O-terminated diamond (111) with a ZrPt₃ overlayer by ML-DFT (r2SCAN) => interface energy -2.90 J/m²
c-BN (110) with a ScB₂ overlayer by ML-DFT (r2SCAN) => interface energy 3.61 J/m²